These calculated values have been blurred a little, so none is exact

crystal & space group & system & functional & remark & result \\
\hline
monoclinic HfO2 & - & hafnium-site lanthanum next to hafnium-site silicon & approximate HSE06 & - & acceptor level (0/-) above E_v 1.1 eV \\
alpha-quartz SiO2 & P3221 & As on Si's site next to a vacancy of Si & approximate HSE06 & As_Si–v_Si(-3) may not be converged; As_Si–v_Si(-5) can rearrange into a lower defect; the host may rearrange around As_Si–v_Si(-5); As_Si–v_Si(-5) may not be converged & transition level (3-/5-) above E_v 7.03 eV \\
GaN & - & gallium-site lithium next to gallium-site manganese & approximate HSE06 & - & double acceptor level (-/2-) above E_v 2.17 eV \\
ZrHfO4 & Pc & oxygen-site nitrogen next to hafnium-site tungsten, ordered alloy phase & approximate HSE06 & a level of N_O–W_Hf may be missing & acceptor level (0/-) above E_v 4.18 eV \\
cubic Y2O3 & Ia-3 & yttrium-site calcium next to yttrium-site hafnium & approximate HSE06 & at or just beyond a band edge in HSE06 & double acceptor level (-/2-) above E_v 5.91 eV \\